Estimated by a model fitted to DFT

Pa (110) on top of Bi2Se3O10 (110) by surrogate r²SCAN+rVV10 (remark: this method failed a lab check: work of separation) → work of interfacial separation 6.5 J/m²
P-31m CaSb2O6(11-20) on P63mc BeO(10-10) by surrogate r²SCAN+rVV10 → work of interfacial separation 1.6 J/m²
P21/m HfS3(001) on C2/c BiVO4(010) by surrogate r²SCAN+rVV10 → work of interfacial separation 0.3 J/m²
TiSe (10-10) on top of BAs (100) by surrogate r²SCAN+rVV10 (remark: this method failed a lab check: work of separation) → work of interfacial separation 1.3 J/m²
P63/mmc PdTe(10-11) on P21/c ZrO2(110) by surrogate r²SCAN+rVV10 (remark: this method failed a lab check: work of separation) → work of interfacial separation 0.7 J/m²
TiH2 (101) on top of NaHoS2 (10-14) by surrogate r²SCAN+rVV10 (remark: this method failed a lab check: work of separation) → work of interfacial separation 0.7 J/m²
Ir2Si (001) on top of BaWO4 (001) by surrogate r²SCAN+rVV10 (remark: this method failed a lab check: work of separation) → work of interfacial separation 0.8 J/m²
TiRu (100) on top of Nb3B2 (110) by surrogate r²SCAN+rVV10 → work of interfacial separation 4.9 J/m²
Ta2Si (101) on top of NaHoS2 (10-14) by surrogate r²SCAN+rVV10 (remark: this method failed a lab check: work of separation) → work of interfacial separation 1.4 J/m²
Pm-3n Mo3Ge(110) on I-42d AgAlTe2(110) by surrogate r²SCAN+rVV10 (remark: this method failed a lab check: work of separation) → work of interfacial separation 2.6 J/m²
bcc W (111) on top of Al (110) by surrogate r²SCAN+rVV10 → work of interfacial separation 4.7 J/m²
P63/mmc Hf(10-11) on Pnma LaScO3(100) by surrogate r²SCAN+rVV10 (remark: this method failed a lab check: work of separation) → work of interfacial separation 2.1 J/m²